Estimates, from a fitted model

For each compound: ML-estimated volume per atom [Å³ per atom]; ML-estimated Vickers hardness [GPa]
GaAlH₁₀C₂ = 11.0 1.53
MgRbB₃H₁₂ = 11.0 1.54
ZnBaCs₁₄Ge₁₆C₆ = 33 1.87
Ir₂Cs₄Br₁₀O = 34 1.04
NbCsSi₂O₇ = 15.3 7.1
Mn₃MoO₅ = 11.6 6.1
Ti₄NbS₀.₆C₃.₄N = 10.8 21.4
ZnH₁₂C₁₂Br₂Cl₂O₂ = 12.9 1.29